formula; space group; case; functional; remark; result
orthorhombic YMgScS₄ (yttrium magnesium scandium sulfide); Imma; -; ML-r²SCAN; -; G-modulus 28.7 GPa
orthorhombic La₂ScSe₂ (lanthanum scandium selenide); Ibam; (110) facet; ML-r²SCAN+rVV10; -; work function Φ 2.70 eV
AsSeS; P21/c; interstitial B, in the growth that favours it most; ML-r²SCAN+rVV10 with HSE06 band edges; further charges may be stable; energy of defect formation with the Fermi level at the gap centre 2.15 eV
Y2Mg3; I4/mmm; -; ML-r²SCAN; -; bulk modulus B_0 42.4 GPa
Y3Co4Si4; Immm; (011) surface; ML-r²SCAN; -; work function Φ 3.10 eV
CsAg2TiSe3H; P1; -; ML-r²SCAN and r²SCAN+rVV10; -; clamped-ion dielectric permittivity ε(∞) 6.32
glassy Y₂O₃-doped ZrO₂ (22.7 mol% Y₂O₃); -; -; ML-r²SCAN+rVV10; a learned potential made the glass; E_form -3.75 eV/atom
In₀.₅Al₀.₃₁₂₅Ga₀.₁₈₇₅As/InₓGa₁₋ₓAs (x = 0.6875) heterostructure, strained to GaSb (001); -; -; ML-HSE06 with spin–orbit coupling; this method failed a lab check; conduction band lineup (In₀.₆₈₇₅Ga₀.₃₁₂₅As measured from In₀.₅Al₀.₃₁₂₅Ga₀.₁₈₇₅As) -0.38 eV
monoclinic KLiErAl₅S₉; P2₁/m; -; ML-r²SCAN; -; G-modulus 21.8 GPa
CuGaSnO4; I-4; -; ML-r²SCAN+rVV10; -; isotopically pure average lattice thermal conductivity at room temperature (r2SCAN, BTE) 4.0 W/(m·K)
rhombohedral ScC₃Bi₄; R3m; -; ML-r²SCAN; -; mean linear CTE at room temperature 11.5 10⁻⁶/K
monoclinic zirconium titanate; P2/c; Cr incorporated on the Ti sublattice; ML-DD-RSH-CAM; further charges may be stable; donor level (0/+1) above E_v 1.43 eV
tetragonal Ti₅Si₄(100) deposited on monoclinic BaBiO₃(101̄); -; -; ML-r²SCAN+rVV10 with HSE06 band edges; this method failed a lab check; n-type SBH -0.37 eV
rhombohedral BaSn₃S₄ (barium tin sulfide); R3̄m; Sn-on-S antisite; ML-HSE06; further charges may be stable; acceptor level (-1/0) above E_v 0.33 eV
rhombohedral Ba₃Nb₂O₈(011̄2)/monazite NdPO₄(011); -; -; ML-r²SCAN+rVV10 with HSE06 band edges; 4f levels left out; valence band lineup (Ba₃Nb₂O₈ measured from NdPO₄) 0.53 eV
Ti2Zn5In3Pd15Rh10; Fmm2; -; ML-r²SCAN; -; G-modulus 65 GPa